| Formula | Space group | Theory | ρ(300 K) [μΩ·cm] |
|---|---|---|---|
| ZrFe₃Os | Pm3̄m, No. 221 | ML-r²SCAN | 34.0 |
| YPd₂Al | P6₃/mmc, No. 194 | ML-r²SCAN | 16.5 |
| Ti₃BeRu₅ | P6̄2m, No. 189 | ML-GGA-PBEsol | 34.6 |
| Nb₄Rh₂Te₁₃ | C2/m, No. 12 | ML-r²SCAN | 165 |
| HfTi₅Si₁₀ | R3̄c, No. 167 | ML-r²SCAN | 27.7 |
| Ir₃ZnIn₂ | P4/mmm, No. 123 | ML-PBEsol with spin–orbit coupling | 6.5 |
| In₂Te₂Mo₃Se₂ | Pn3̄m, No. 224 | ML-GGA-PBEsol | 166 |
| Dy6Mn2PbAu6 | P4/mbm | ML-r²SCAN | 76 |